# Machine-learning estimates for possibly hypothetical materials (not calculations)

ML-r²SCAN with HSE06 band edges run on Pd₃P/AlN(0001) Schottky junction (remark: this method failed a lab check) finished: Schottky barrier height for electrons = 2.67 eV
ML-r²SCAN with HSE06 band edges run on ScIr₂/6H-SiC(0001̄) Schottky junction (remark: this method failed a lab check) finished: Schottky barrier height for electrons = 0.90 eV
ML-r²SCAN with HSE06 band edges run on ErS on O-terminated diamond(111) (remark: this method failed a lab check; 4f levels left out) finished: Schottky barrier height for electrons = 4.13 eV
ML-r²SCAN with HSE06 band edges run on Ru₂P/GaN(0001) Schottky junction (remark: this method failed a lab check) finished: Schottky barrier height for electrons = 0.92 eV
ML-r²SCAN with HSE06 band edges run on TaCr2 on AlGaAs2(001) (remark: this method failed a lab check) finished: Schottky barrier height for electrons = 0.92 eV
ML-r²SCAN with HSE06 band edges run on NbAl₃/Si(110) Schottky junction (remark: this method failed a lab check) finished: Schottky barrier height for electrons = 0.43 eV
ML-r²SCAN with HSE06 band edges run on PdSb/Ga₂AsSb(001) Schottky junction (remark: this method failed a lab check) finished: Schottky barrier height for electrons = 0.21 eV
ML-r²SCAN with HSE06 band edges run on Ti₃Sb/AlN(101̄0) Schottky junction (remark: this method failed a lab check) finished: Schottky barrier height for electrons = 2.30 eV
ML-r²SCAN with HSE06 band edges run on MnSi/ZnS(001) Schottky junction (remark: this method failed a lab check) finished: Schottky barrier height for electrons = 1.44 eV
ML-r²SCAN with HSE06 band edges run on VRh3 on GaN(0001) (remark: this method failed a lab check) finished: Schottky barrier height for electrons = 1.55 eV
ML-r²SCAN with HSE06 band edges run on PdSn/AlGaN₂(101̄0) Schottky junction (remark: this method failed a lab check) finished: Schottky barrier height for electrons = 2.14 eV
ML-r²SCAN with HSE06 band edges run on ZrBi/6H-SiC(0001̄) Schottky junction (remark: this method failed a lab check) finished: Schottky barrier height for electrons = 1.22 eV